ML-DFT (r2SCAN) predicts that Ba3Ge2Bi (space group Pmc2_1, no. 26) has an estimated energy band gap of 0.00 eV.
ML-r2SCAN+rVV10 gives MgCd2BSe4 (space group R-3, no. 148) (at 300 K) a κ_lat without phonon-isotope scattering of 1.59 W/m·K.
ML-DFT (PBEsol) predicts that ScHf3C4 (space group Pm-3m, no. 221) has a ρ(300 K) of 8.0 micro-ohm cm.
ML-RPBE gives CdAl2Se4(102) surface (space group I-42m, no. 121) an E_ads of OH (RPBE) of 0.28 eV.
ML-r2SCAN with HSE06 band edges gives silicon-site phosphorus in Ca2TiSnSi2O10 (space group P-1, no. 2) (remark: further charges may be stable) a trap level Et − Ev (+1/0) of 3.92 eV.
ML-DFT (r2SCAN) gives crystalline Ti3ZrC4 in contact with Al2O3 (remark: a learned potential made the glass; this method failed a lab check) a gate electrode EWF of 4.61 eV.
ML-DFT (r2SCAN) gives Sr2La2In4Ge5Au2 (space group P-31m, no. 162) a formation enthalpy of -0.64 eV per atom.
ML-r2SCAN+rVV10 with HSE06 band edges predicts that Zn(0001) bonded to LaAlO3(10−10) has an n-type barrier height of 1.53 eV.
ML-HSEsol gives Ag8Mg16Ga7InSe32 (space group I-42m, no. 121) a formation enthalpy of -0.98 eV per atom.
ML-hybrid DFT (HSE06) gives Tm3V8SiO24 (space group P1, no. 1) a formation enthalpy of -2.84 eV per atom.
ML-r2SCAN+rVV10 gives a-Ge24.9Y10.2O65 (remark: a learned potential made the glass) a Young's modulus of 79 GPa.
ML-DFT (PBEsol) predicts that MgZr4As2P (space group Cm) has a ρ(300 K) of 72 micro-ohm cm.
ML-DFT (r2SCAN) predicts that Cd2Si3Se8 (space group P-4, no. 81) has an effective mass of holes of 1.57 mₑ.
ML-DFT (r2SCAN) predicts that the (Ga_Ca + Ca_Ga) defect complex in Ca2Y5Ga9 (space group P4/nmm, no. 129) (charge: 0) has a formation energy of a pair of neighbouring anti-site defects of 1.80 eV.
ML-r2SCAN, quasi-harmonic to first order predicts that Ti6Rh5Cu (space group Immm, no. 71) has a mean linear thermal expansion coefficient at 300 K from r2SCAN of 9.5 10⁻⁶/K.
ML-r2SCAN+rVV10 predicts that Y4Sn2Sb(102) surface (space group I-42d, no. 122) has a surface formation energy of 1.20 J m-2.
ML-r2SCAN+rVV10 with HSE06 band edges predicts that the Mo(111)–ML GeS interface (remark: this method failed a lab check) has an n-type barrier height of 1.08 eV.
ML-r2SCAN+rVV10 with HSE06 band edges predicts that Ir(111) bonded to AlPO4(10−12) has an n-type barrier height of 3.35 eV.
ML-r2SCAN+rVV10 gives Ru(0001) bonded to corundum-type Ga2O3(0001) (remark: this method failed a lab check) an interfacial work of separation of 1.54 J m-2.
ML-r2SCANh predicts that ScB3O6 (space group C2, no. 5) has a static dielectric constant κ of 6.08.
ML-r2SCAN+rVV10 predicts that the Sn(101)–ML GaSe interface has a Wad (unrelaxed) of 0.28 J m-2.
ML-DFT (r2SCAN) gives NdS2 (space group P2_1/c, no. 14) (at 300 K) a κ_lat without phonon-isotope scattering of 3.05 W/m·K.
ML-r2SCAN+rVV10 with HSE06 band edges predicts that P-421m BaS3(100) on Fm-3m Rb2O(100) has a valence band lineup (BaS3 measured from Rb2O) of -1.44 eV.
ML-r2SCAN+rVV10 with HSE06 band edges predicts that P63/mmc K3P(10-10) on I41/amd TiO2(112) has a valence band lineup (K3P measured from TiO2) of 3.15 eV.